Calculated results with some random noise added

[approximate HSE06] monoclinic HfO2, Ca replacing a Hf atom paired with a Cu interstitial: -1/-3 level relative to the VBM = 5.49 eV